Machine-learning estimates for possibly hypothetical materials (not simulated directly).

[ML-r²SCAN] Zr3In9Si14Ag32 in Fmm2: intrinsic resistivity at 300 K = 46.0 μΩ-cm
[ML-r2SCAN+rVV10] ZnAl2P2S in Imm2, neutral S vacancy (V_S), S-rich regime: formation energy E_f = 4.36 eV
[ML-r2SCAN, quasi-harmonic to first order] RhIrAs6 in C2/m: average linear CTE at room temperature (r2SCAN) = 6.8 10⁻⁶/K
[ML-r2SCAN+rVV10] amorphous Ge53Si10Sb6S31 (remark: a learned potential made the glass): mass density (ρ) = 4.03 g cm⁻³
[ML-r2SCAN+rVV10 with HSE06 band edges] Ta4AlC3(0001) contact to cubic CdS(110) (remark: this method failed a lab check): n-type barrier height = -0.21 eV
[ML-r²SCAN] amorphous Hf46Ga36As18 oxide (remark: a learned potential made the glass): static relative permittivity = 14.1
[ML-r2SCAN+rVV10 with HSE06 band edges] KBiS2 in R-3m, Br substituting for S (Br_S), in the growth limit that most favours this defect (remark: further charges may be stable): defect formation energy E^f for a mid-gap Fermi level = 0.16 eV
[ML-r2SCAN with HSE06 band edges] TiH2 on Si(110), with Mg segregation (remark: this method failed a lab check): n-type barrier height = 0.31 eV
[ML-r²SCAN] LaY2Rh3 in P-3m1: E_f = -0.80 eV per atom
[ML-r²SCAN] film of Be3Ba on a-Al2O3 (remark: a learned potential made the glass): unrelaxed W_ad = 1.97 J/m^2
[ML-r2SCAN+rVV10 with HSE06 band edges] Pb(001) on top of NaCl(001) (rock salt type): n-type barrier height = 2.87 eV
[an ML model of a dielectric-dependent hybrid + SOC] interface of CaZrO3 with PbSnxTi1−xO3 (x = 0.25) on a (001) SrTiO3 substrate (remark: this method failed a lab check): band offset CBM(PbSn0.25Ti0.75O3) − CBM(CaZrO3) = -2.31 eV
[ML-r2SCAN+rVV10 with HSE06 band edges] P-3m1 CaI2(0001) on I-42m Cu2CdSnTe4(101): band offset VBM(CaI2) − VBM(Cu2CdSnTe4) = -1.87 eV
[ML-r2SCAN+U] Sr5Ca4Y4Mn4O21 in I4/m: E_f = -3.10 eV per atom
[ML-HSE06 + SOC] interface of InP with AlxGa1−xAs (x = 0.75) on a (001) Si0.5Ge0.5 substrate (remark: this method failed a lab check): band offset VBM(InP) − VBM(Al0.75Ga0.25As) = 0.12 eV
[ML-PBEsol] ZnCu12Pd3 in Pm-3m: G-modulus = 56 GPa
[ML-r²SCAN] Y2Hf5 in P21/m: predicted electronic band gap = 0.00 eV
[ML-r²SCAN] Er3Zr3SiBr8Cl4 in P-1 (remark: 4f levels left out): predicted electronic band gap = 0.43 eV
[an ML model of the study of a defect (r2SCAN, against HSE06's band edges)] FeTaO4 in Pnc2, Mn substituting for Fe (Mn_Fe) (remark: further charges may be stable): energy of formation of the defect with the Fermi energy at the gap centre, in the growth limit that favours it = -0.04 eV
[ML-r²SCAN] B21C2 in C2/m, (11-2) surface, from the bulk band edges: ionization energy = 5.49 eV
[ML-HSE06] ordered Mg0.5Zn0.5Se in Cm: predicted electronic band gap = 2.94 eV
[ML-r2SCAN+rVV10 with HSE06 band edges] Ag(111) on top of LiGaO2(010) (β-NaFeO2 type): n-type barrier height = 1.92 eV
[ML-r2SCAN+rVV10] CuPtS2 in Pmna, neutral Pt vacancy, Pt-rich: formation energy E_f = 1.98 eV
[ML-r2SCAN with HSE06 band edges] Na2AgP2O7 in C2/c, Ga substituting for O (Ga_O), in the growth limit that most favours this defect (remark: further charges may be stable): defect formation energy E^f for a mid-gap Fermi level = 4.65 eV
[ML-HSE06] ordered Sr0.75Ca0.25F2 in P-1: high-frequency dielectric constant ε_∞ = 2.13
[ML-PBEsol+U] Nb2MoO6 in P42/mnm: high-frequency dielectric constant ε_∞ = 10.6
[ML-r2SCAN with HSE06 band edges] Ba2ZnTi2O7 in P-421m, Ge on Ti's site (remark: further charges may be stable): (0/+1) defect level above the top of the valence band = 0.81 eV
[ML-r2SCAN+rVV10] VGe2As2Rh7 in P-1: E_f = -0.45 eV per atom
[ML-r²SCAN] Y6Ga2GeIr6 in I41/amd, (103) face: work function φ = 3.23 eV
[ML-r2SCAN+U] Fe(BF4)F in C2/c, (001) face, from the bulk band edges: ionization energy = 6.81 eV
[ML-r2SCAN on a learned potential's paths] BaZn3Ti4O12 in P-4n2, migration of the O vacancy, ion charge: -2, path: the easiest: diffusion barrier = 0.67 eV
[ML-r2SCAN+rVV10] Pd(001) on Sr-ended SrHfO3(101) (orthorhombic perovskite structure) (remark: this method failed a lab check): interface separation energy = 1.31 J/m^2